crystal; symmetry; functional; specific surface energy [J/m^2]
(01-15) BaGdAgSeS2 surface; R3m; ML-r²SCAN; 0.53